{"formula": "vanadium nickel sulfide VNiS2", "sg": "Pmc21, No. 26", "case": "(110) slab", "xc": "ML-DFT (r2SCAN)", "Ead of F using r²SCAN [eV]": -0.7}
{"formula": "praseodymium iridium boride PrIr4B", "sg": "P6/mmm, No. 191", "case": "(0001) slab", "xc": "an ML model of the study of adsorption in HSE06+D4 (starting from r2SCAN's structures)", "ΔE_ads of O (HSE06-D4) [eV]": -0.6}
{"formula": "tungsten rhenium carbide WRe3C4", "sg": "P-6m2, No. 187", "case": "(10-10) slab", "xc": "ML-BEEF-vdW, on RPBE's structures", "E_ads of CO (BEEF-vdW) [eV]": -2.3}
{"formula": "a-Ge74Sb26 (at.%)", "xc": "ML-r2SCAN with HSE06's shift", "remark": "a learned potential made the glass; this method failed a lab check", "estimated Tauc gap [eV]": 0.3}
{"formula": "Co-Os-Ga compound Co24OsGa23", "sg": "Cm, No. 8", "case": "(311) slab", "xc": "ML-DFT (r2SCAN)", "*NH3 adsorption energy ΔE from r2SCAN [eV]": -1.1}
{"formula": "α-W", "case": "dilute solid solution of scandium", "xc": "ML-DFT (r2SCAN)", "solution energy E_sol (elemental solute reference) [eV]": 0.2}
{"formula": "MnPF", "sg": "P2/m", "xc": "ML-hybrid DFT (HSE06)", "estimated energy gap [eV]": 0.0}
{"formula": "BF6P", "sg": "Pna21, No. 33", "xc": "ML-r2SCAN+rVV10", "remark": "without LO-TO splitting", "highest phonon wavenumber at q = 0 (without LO–TO splitting) [cm^-1]": 1254}
{"formula": "calcium titanium oxide CaTi2O5", "sg": "Cmcm, No. 63", "case": "(001) slab", "xc": "ML-DFT (r2SCAN)", "surface energy γ [J/m^2]": 0.9}
{"formula": "Zr5Sn3Pt", "sg": "P63/mcm", "case": "(11-22) surface", "xc": "ML-DFT (r2SCAN)", "Ead of O using r²SCAN [eV]": -3.1}
{"formula": "amorphous Nb51Al29B20 oxide", "xc": "ML-r2SCAN with HSE06's shift", "remark": "a learned potential made the glass; this method failed a lab check", "estimated Tauc gap [eV]": 4.3}
{"formula": "HgBaGeTe4", "sg": "Ama2, No. 40", "xc": "ML-r2SCAN+rVV10", "estimated energy gap [eV]": 0.6}
{"formula": "tungsten nickel iridium boride W2Ni13Ir8B6", "sg": "C2/c, No. 15", "xc": "ML-DFT (r2SCAN)", "plasma frequency [eV]": 2.4}
{"formula": "AlSiS3(01-12)", "sg": "R-3, No. 148", "case": "from the bulk band edges", "xc": "ML-hybrid DFT (HSE06)", "E_vac − E_VBM [eV]": 6.8}
{"formula": "amorphous Ge38Fe6Sb29Se27", "xc": "ML-r2SCAN with HSE06's shift", "remark": "a learned potential made the glass; this method failed a lab check", "estimated Tauc gap [eV]": 0.5}
{"formula": "cesium tantalum niobium selenide Cs9TaNb2Se12", "sg": "I41/amd, No. 141", "case": "at 300 kelvin", "xc": "ML-r2SCAN+rVV10", "lattice thermal conductivity κ_pure of isotopically pure material [W/(m K)]": 0.27}
{"formula": "BeGeN2", "sg": "Pna21, No. 33", "case": "temperature: 300", "xc": "ML-DFT (r2SCAN)", "isotopically pure average lattice thermal conductivity at room temperature (r2SCAN, BTE) [W/(m K)]": 80}
{"formula": "indium nitride (11-20) [P63mc]/barium oxide (100) [Fm-3m] interface", "xc": "ML-r2SCAN+rVV10 with HSE06 band edges", "valence band step from BaO to InN [eV]": 1.1}
{"formula": "AlSb0.3125As0.6875/Ga0.3125In0.6875P heterojunction on AlSb(110)", "xc": "ML-HSE06 + spin-orbit coupling", "remark": "this method failed a lab check", "valence band step from In0.6875Ga0.3125P to AlAs0.6875Sb0.3125 [eV]": 0.1}
{"formula": "F-43m SiC(110) on Pmn21 Cu2MgSiS4(110)", "xc": "ML-r2SCAN+rVV10 with HSE06 band edges", "valence band step from Cu2MgSiS4 to SiC [eV]": -0.4}
{"formula": "Ra2Ag4Ge2MoSe8S4(01-12)", "sg": "R3, No. 146", "xc": "ML-DFT (r2SCAN)", "surface energy γ [J/m^2]": 0.3}
{"formula": "Ni-Ga compound Ni2Ga3", "sg": "P-4c2, No. 116", "xc": "ML-DFT (r2SCAN)", "intrinsic resistivity at 300 K [μΩ cm]": 12}
{"formula": "PdK2Br4Cl2", "sg": "C2/m, No. 12", "xc": "ML-r2SCAN+rVV10", "effective mass (holes) [mₑ]": 1.2}
{"formula": "Sc2Ga2Te3S2", "sg": "C2", "case": "(210) surface", "xc": "an ML model of the study of adsorption in HSE06+D4 (starting from r2SCAN's structures)", "E_ads of CO (HSE06+D4) [eV]": -0.7}